A fitted model's guesses for known or invented materials (not simulated directly):

crystal & symmetry & method & B$_{0}$ [GPa] \\
\hline
DyCu4Be & P-6m2 & ML-r2SCAN & 121 \\